According to ML-DFT-r2SCAN, the (001) facet of monoclinic Pt5Al11 in #12 has a surface formation energy of 1.31 J/m².

At the ML-DFT-r2SCAN level, the (001) facet of tetragonal La2RhAl4Bi2 in #139 shows a surface formation energy of 0.40 J/m².

At the ML-DFT-r2SCAN level, the (11-22) facet of hexagonal Eu2Cu3B5 in #193 shows a surface formation energy of 1.43 J/m².

At the ML-DFT-r2SCAN level, the (20-21) facet of hexagonal Hf6RuSb2 in #189 shows a surface formation energy of 1.69 J/m².